# A fitted model's guesses for materials that may not exist (not simulated directly)

crystal & space group & theory & average linear thermal expansion coefficient at 300 K [10⁻⁶/K] \\
\hline
PaC & Fm-3m & ML-r²SCAN & 6 \\